# Learned estimates of DFT results for materials that may not exist (not simulated directly)

ML-r2SCAN+rVV10 run on Y₄SnTe₄ (C2/m, no. 12) finished: cv at 298 K = 0.221 J g⁻¹ K⁻¹
ML-r2SCAN+U+rVV10 run on Fr₂SiCl₆ (Fm3̄m, no. 225) finished: cv at 298 K = 0.312 J g⁻¹ K⁻¹
ML-DFT-r2SCAN run on MgZrCS₂O₉ (P1̄, no. 2) finished: cv at 298 K = 0.666 J g⁻¹ K⁻¹
ML-DFT-r2SCAN run on Y₆Ga₂S (P2₁/c, no. 14) finished: cv at 298 K = 0.307 J g⁻¹ K⁻¹